1. N30H40S2 (P-1): ML-r2SCAN r²SCAN energy gap without spin-orbit interaction 3.0 eV
2. LiCrZrS4 (Imma): ML-r2SCAN r²SCAN energy gap without spin-orbit interaction 1.2 eV
3. C11H8IN3O2 (P-1): ML-r2SCAN r²SCAN energy gap without spin-orbit interaction 2.3 eV
4. Ca5Ga2As6 (Pbam): ML-r2SCAN r²SCAN energy gap without spin-orbit interaction 0.3 eV
5. PaSnO4F (C2/m): ML-r2SCAN r²SCAN energy gap without spin-orbit interaction 3.5 eV
6. PbBi4Ge5O18 (Pm): ML-r2SCAN r²SCAN energy gap without spin-orbit interaction 2.4 eV
7. Sc2GeS5 (P2_1/c): ML-r2SCAN r²SCAN energy gap without spin-orbit interaction 2.0 eV
8. C25H27V3O4 (P1): ML-r2SCAN r²SCAN energy gap without spin-orbit interaction 2.0 eV
9. CsAgThSe3 (Cmcm): ML-r2SCAN r²SCAN energy gap without spin-orbit interaction 2.4 eV
10. Gd(SH)2Cl (P21/m): ML-r2SCAN r²SCAN energy gap without spin-orbit interaction 2.5 eV
11. H6TeO6 (P21/c): ML-r2SCAN r²SCAN energy gap without spin-orbit interaction 4.1 eV
12. KCa12Si4O18(TeO4)2F (R-3m): ML-r2SCAN r²SCAN energy gap without spin-orbit interaction 4.0 eV